Estimates for ideal, clean interfaces

Nb3Au (110) on monoclinic HfZrO4 (001) [ferroelectric hafnia (100)] / surrogate r2SCAN+rVV10 (remark: this method failed a lab check: work of separation) / work of separation W_sep: 2.75 J/m²
VH2 (111) on WSe2 (0001) / surrogate r2SCAN+rVV10 (remark: this method failed a lab check: work of separation) / work of separation W_sep: 0.34 J/m²
Os (10-10) on orthorhombic BaTiO3 (100) / surrogate r2SCAN+rVV10 (remark: this method failed a lab check: work of separation) / work of separation W_sep: 2.67 J/m²
KSmS2 (0001) on KAuO2 (011) / surrogate r2SCAN+rVV10 / work of separation W_sep: 0.36 J/m²